Estimates for ideal, clean interfaces

film of Hf3Al3C5 (0001) on SrMg2Bi2 (0001); ML-r2SCAN+rVV10 (remark: this method failed a lab check: work of separation); W_sep 1.43 J/m^2
film of NdPt2 (110) on Co2FeGa (100); ML-r2SCAN+rVV10; W_sep 3.5 J/m^2